In<sub>2</sub>SiRh<sub>2</sub>Au<sub>5</sub> [R32] was studied in ML-r²SCAN, where its volume-specific absorption cross-section σ<sub>abs</sub>/V of a small sphere in H₂O (400–700 nm) equals 17.0 μm²/μm³. Within ML-r²SCAN+rVV10 shifted to the HSE06 gap, Sn<sub>3</sub>GeSe<sub>4</sub> [R3] is found to have a birefringence Δn at long wavelengths of 0.119.